Surrogate-model predictions

surrogate r2SCAN+rVV10 run on C2/m Nb2Se(100)/P-31c Ti3O(10-10) finished: work of separation = 2.5 J/m²